Properties predicted by machine learning for possibly hypothetical materials.

| Crystal | Symmetry | Theory | Bulk modulus (K) [GPa] |
|---|---|---|---|
| La2Ag3SbGa4 | P-4m2, tetragonal | ML-r2SCAN | 77 |
| ordered Ta0.5Nb2.5Mo | I4/mmm, tetragonal | ML-r2SCAN | 202 |
| Mg4Au5Ge | P4/mmm, tetragonal | ML-r2SCAN | 94 |
| Ca8Ru | I4/mmm | ML-r2SCAN | 20 |
| Y4Ag2CrGa | R-3m, rhombohedral | ML-r2SCAN | 67 |
| YPdAl4 | Cmcm, orthorhombic | ML-r2SCAN | 97 |
| Nb2MoTe4 | P21/m | ML-r2SCAN+rVV10 | 49 |
| Ti6RuIr | Cmmm, orthorhombic | ML-r2SCAN | 157 |